Estimates for ideal, clean interfaces

Cd (0001) (P6_3/mmc) on a Pt3Ge2 (100) (Pnma) substrate; ML-r2SCAN+rVV10; work of separation 2.27 J/m²
Nb3Sn (111) (Pm-3n) on an YbPd (111) (Pm-3m) substrate; ML-r2SCAN+rVV10; work of separation 2.96 J/m²
TiSb2 (110) (I4/mcm) on a CdAs2 (110) (I4_122) substrate; ML-r2SCAN+rVV10 (remark: this method failed a lab check: work of separation); work of separation 0.95 J/m²
Ce (001) bonded to ZnWO4 (010); ML-r2SCAN+rVV10 (remark: this method failed a lab check: a work of adhesion's change between two substrates); work of separation 2.37 J/m²
CdSnAs2 (110) (I-42d) on a CdZnTe2 (112) (P-4m2) [zincblende (110)] substrate; ML-r2SCAN+rVV10; work of separation 1.04 J/m²
YZn (110) (Pm-3m) on a GeS (001) (Pnma) substrate; ML-r2SCAN+rVV10 (remark: this method failed a lab check: work of separation); work of separation 1.66 J/m²
Im-3m Ra(110) on P21 HfZrO4(001) [ferroelectric hafnia (100)]; ML-r2SCAN+rVV10 (remark: this method failed a lab check: work of separation); work of separation 0.97 J/m²
R3m NiS(11-20) on C2/m Pt3Si(11-1); ML-r2SCAN+rVV10; work of separation 1.79 J/m²